Estimates from a network trained on simulations for real and hypothetical materials:

With ML-HSE06, we obtain for Mg on Al's site in CdAlSbTe [Pca21] (remark: further charges may be stable) a transition level above valence band (0/-1) of 0.06 eV.